Calculated results with some random noise added

{"formula": "polar orthorhombic HfO2", "case": "Zr_Hf-Zr_Hf complex", "xc": "approximate HSE06", "binding energy with pair and constituents neutral [eV]": -0.26}
{"formula": "β-Ga2O3", "case": "vacancy on the Ga site paired with an extra, interstitial H atom", "xc": "approximate HSE06", "remark": "v_Ga–H_i(+2) can rearrange into a lower defect; the host may rearrange around v_Ga–H_i(+2); the host may rearrange around v_Ga–H_i(+1); v_Ga–H_i can rearrange into a lower defect", "transition level for +2/+1 relative to the VBM [eV]": 0.84}
{"formula": "wurtzite GaN", "case": "Ca replacing a Ga atom paired with Cd substituting for Ga", "xc": "approximate HSE06", "ε(+1/0) − E_V [eV]": 0.65}
{"formula": "wurtzite AlN", "case": "N monovacancy paired with a single Ga atom replacing Al at nearest-neighbour distance", "xc": "approximate HSE06", "binding energy with pair and constituents neutral [eV]": 1.13}